trigonal CdS (space group P3221, #154), O_S, in the growth that favours it most
functional: ML-r²SCAN+rVV10 with HSE06 band edges
remark: further charges may be stable
E_form at the VBM (q = -1): 3.38 eV

monoclinic ordered AgInTe0.5Se1.5 (space group C2, #5), N_Se, in the growth that favours it most
functional: ML-r²SCAN+rVV10 with HSE06 band edges
remark: further charges may be stable
E_form at the VBM (q = -1): 3.69 eV

monoclinic ordered ZnSnAs0.5P1.5 (space group C2, #5), C_As, in the growth that favours it most
functional: ML-r²SCAN with HSE06 band edges
remark: further charges may be stable
E_form at the VBM (q = -1): 2.99 eV

monoclinic BaS2 (space group C2/c, #15), Cl_S, in the growth that favours it most
functional: ML-r²SCAN+rVV10 with HSE06 band edges
remark: further charges may be stable
E_form at the VBM (q = -1): 2.92 eV

tetragonal AgCuCdSiS4 (space group I-4, #82), vanadium substitutional on Cu, in the growth that favours it most
functional: ML-r²SCAN with HSE06 band edges
remark: further charges may be stable
E_form at the VBM (q = -1): 5.16 eV

Nb4Cr3Sb2O24 (space group P1), interstitial O, in the growth that favours it most
functional: ML-r²SCAN with HSE06 band edges
remark: further charges may be stable
E_form at the VBM (q = -1): 4.88 eV

orthorhombic ScNbO4 (space group Pnc2, #30), Tm_Sc, in the growth that favours it most
functional: ML-r²SCAN with HSE06 band edges
remark: further charges may be stable
E_form at the VBM (q = -1): 5.20 eV

Cu2ZnSiS4 (space group Pc), interstitial H, in the growth that favours it most
functional: ML-r²SCAN with HSE06 band edges
remark: further charges may be stable
E_form at the VBM (q = -1): 3.40 eV

cubic Ca3Al2Si3O12 (space group Ia-3d, #230), Er_Ca, in the growth that favours it most
functional: ML-r²SCAN with HSE06 band edges
remark: further charges may be stable
E_form at the VBM (q = -1): 9.12 eV

rhombohedral Pb2ZrGeO6 (space group R3m, #160), H_i, in the growth that favours it most
functional: ML-r²SCAN with HSE06 band edges
remark: further charges may be stable
E_form at the VBM (q = -1): 5.15 eV

GaAl2As3 (space group Cc), As on Ga's site, in the growth that favours it most
functional: ML-r²SCAN with HSE06 band edges
remark: further charges may be stable
E_form at the VBM (q = -1): 3.73 eV

BaAl2Ge2O8 (space group C2/c), Al on Ge's site, in the growth that favours it most
functional: ML-r²SCAN with HSE06 band edges
remark: further charges may be stable
E_form at the VBM (q = -1): 3.76 eV